# Approximate values from a learned model for possibly hypothetical materials (not simulated directly)

With ML-r²SCAN+rVV10 shifted to the HSE06 gap, we obtain for P10H10N2O7S2Zn2 in C2/c a refractive index at 589 nm of 2.0.

With ML-r²SCAN+rVV10 with HSE06 band edges, we obtain for monoclinic HfO2(111) covered by cubic ZnSe(110) a conduction offset (film less substrate) of -0.9 eV.